# Predictions of a model fitted to DFT for possibly hypothetical materials (not calculations)

Formula & Symmetry & Method & B0 [GPa] \\
\hline
Bi2SbAsO8 & Pnna, No. 52 & ML-DFT-r2SCAN & 132 \\
Ba2PdAl3 & P6/mmm, No. 191 & ML-DFT-r2SCAN & 43.5 \\
LaAl44Si15 & P4/m & ML-DFT-r2SCAN & 87 \\
Al38VN39 & Cm, No. 8 & ML-DFT-r2SCAN & 208 \\
SrZn15S16 & Pmn2_1, No. 31 & ML-DFT-r2SCAN & 73 \\
Ba3Zn5S8 & Cc, No. 9 & ML-r2SCAN+rVV10 & 53 \\
BeTaGaO5 & P4/nmm, No. 129 & ML-DFT-r2SCAN & 187 \\
YAl3Ga3Pb2 & P6_3mc, No. 186 & ML-DFT-r2SCAN & 58 \\